Figure 3. Structure of BeP$_2$Si, whose ML-estimated incompressibility is 118 gigapascals.
The ML-estimated stiffness coefficient C33 of KRbSO4 is roughly 55 GPa.
Update: SnSiO$_4$ ML-estimated highest zone-center phonon frequency is 979 cm⁻¹.
Summary
CeSiAu
ML-estimated volume per atom: 23 Å³ per atom
Q: What is the ML-estimated modulus of rigidity of CrAl$_2$?
A: 61 GPa.
Yes — the room-temperature ML-estimated bulk modulus of cubic Pt$_2$W$_3$N (No. 213) is 488 GPa.
The room-temperature ML-estimated bulk modulus B of GeC is 192 GPa.
Short answer: ML-estimated highest optical phonon frequency of Sr3In2O6 is 670 cm⁻¹.
This thesis concerns Cs2Na0.8Ag0.2TbCl6, which has an ML-estimated heat of formation of -2.45 eV/atom.